Neural-network predictions (not first-principles results):

CuZn(110) on a CuAlO₂(011̄2) substrate; ML-r²SCAN+rVV10; vertical distance across the interface: 2.18 Å